Estimates, from a fitted model

Columns: ML-estimated incompressibility [GPa]; ML-estimated Youngs modulus [GPa]; ML-estimated enthalpy of formation [eV/atom]; ML-estimated volume per atom [Å³]; ML-estimated thermal conductivity [W/m·K]
P0.9As0.1 | 27.4, 54, -0.04, 19.9, 9.0
Ba1.01Ti0.0606Sn0.9494Fe0.01Si0.98O5 | 107, 130, -2.85, 14.3, 2.25
barium neodymium cobalt oxide Ba5Nd8Co4O21 | 117, 140, -3.02, 15.0, 1.72
barium molybdenum oxide BaMoO2 | 105, 140, -2.33, 16.0, 3.00
praseodymium manganese oxide PrMn2O4 | 133, 150, -2.69, 12.2, 2.46
SnP2Se6 | 25.6, 30, -0.21, 26, 1.39
Ba2CaTl2(SrO4)2 | 94, 110, -2.38, 16.4, 1.25
SmGe2Pd2 | 116, 110, -0.84, 18.3, 20.6
GeTeS4 | 20.0, 34, -0.20, 25, 1.48
Ba0.97Ga0.03O2H2 | 35.3, 44, -1.96, 12.8, 2.35
Er-Ni-Ga compound ErNiGa2 | 103, 140, -0.68, 16.9, 21.0
copper nickel oxide CuNi2O4 | 171, 100, -0.99, 9.7, 7.8
MnV4S8 | 65, 90, -1.08, 17.3, 2.79
tantalum iron palladium telluride TaFe0.97Pd0.2Te3 | 36.4, 50, -0.34, 25, 1.47
Y2Fe3Si6O18 (space group P6/mcc, no. 192) | 128, 140, -2.97, 11.8, 2.95
Mn0.75V0.25RuP | 189, 260, -0.60, 13.0, 4.39
iron silver cadmium carbide Fe4Ag2CdC4 | 133, 170, 0.33, 12.0, 11.2
Ta2InC (space group P63/mmc) | 205, 250, -0.44, 15.4, 30.1
As2EuS4 | 28.9, 39, -0.83, 24, 1.26
Sr3Ba0.4Ca0.6TiO6 | 99, 150, -3.27, 15.0, 1.22
KBaSbO4 | 58, 76, -2.30, 17.3, 2.00
ONi2 | 179, 150, -0.62, 10.0, 23.9
Ta0.93W0.07 | 206, 200, -0.01, 17.9, 41.2
Eu-Zn-Tl-Al compound EuZn2Tl1.92Al0.08 | 42.5, 51, -0.27, 24, 18.4